Rough figures, taken from calculations and perturbed at random

| formula | space group | case | functional | remark | result |
|---|---|---|---|---|---|
| 4H-SiC | P63mc | complex of interstitial F and a F_i interstitial | approximate HSE06 | - | binding energy (positive if they attract) (between neutral defects) 2.76 eV |
| diamond-cubic Ge | - | silicon on the germanium site paired with interstitial lithium | approximate HSE06 | - | neutral complex dissociation energy -0.2 eV |
| wurtzite GaN | - | interstitial F next to interstitial F | approximate HSE06 | the host may rearrange around F_i–F_i(0); F_i can rearrange into a lower defect | neutral-state association energy 2.5 eV |
| wurtzite AlN | P63mc | B_Al-N_i complex | approximate HSE06 | - | charge-conserving binding energy for B_Al(0) + N_i(0) → B_Al–N_i(0) 1.21 eV |
| β-Ga2O3 | - | nearest-neighbor pair of an O vacancy and a vacancy on the O site | approximate HSE06 | - | binding energy (positive if they attract) (between neutral defects) -0.09 eV |
| diamond cubic Si | Fd-3m | Pt_Si-Na_i complex | approximate HSE06 | - | reaction energy gain for Pt_Si(-1) + Na_i(+1) → Pt_Si–Na_i(0) 0.44 eV |
| α-quartz SiO2 | - | single S atom replacing O as a nearest neighbour of interstitial K | approximate HSE06 | the host may rearrange around S_O–K_i(-1); the host may rearrange around K_i(-1) | binding energy associated with S_O(0) + K_i(-1) → S_O–K_i(-1) 0.48 eV |
| fluorite CaF2 | - | 1NN complex of the H_i defect with the Na_Ca substitutional defect | approximate HSE06 | - | binding energy (positive if they attract) (Na_Ca(-1) + H_i(-1) → Na_Ca–H_i(-2)) -0.07 eV |
| bixbyite Y2O3 | - | F on O's site next to a vacancy of O | approximate HSE06 | - | Fermi-level-dependent binding energy at mid-gap -0.15 eV |
| baddeleyite-type HfO2 | - | C on the O sublattice and Ba on the Hf sublattice side by side | approximate HSE06 | - | binding energy at E_F = mid-gap 3.08 eV |
| hafnon (HfSiO4) | - | Ti in place of one Hf atom next to the Si vacancy | approximate HSE06 | Ti_Hf–v_Si can rearrange into a lower defect; v_Si can rearrange into a lower defect | binding energy (attraction positive) for Ti_Hf(0) + v_Si(-1) → Ti_Hf–v_Si(-1) 0.86 eV |
| cuprite Cu2O | - | first-neighbour pair formed by the Cu monovacancy and a vacant Cu site | approximate HSE06 | the host may rearrange around v_Cu(0) | binding energy evaluated at the valence band's top 0.25 eV |
| theta-Al2O3 | - | first-neighbour pair formed by the F-on-O substitution and the Mg-on-Al substitution | approximate HSE06 | - | binding energy (attraction positive) for F_O(-1) + Mg_Al(-1) → F_O–Mg_Al(-2) -0.03 eV |